# Learned estimates of DFT results for known or invented materials (not simulated directly)

crystal, space group, system, functional, remark, result
ZnAl2SiN4, Pmc21, -, ML-r²SCAN, without LO-TO splitting, highest optical phonon frequency at Γ 885 cm^-1
K3PO4, Pnma, "(011) surface plane, from the bulk band edges", ML-HSE06, -, ionization potential (IP) 5.1 eV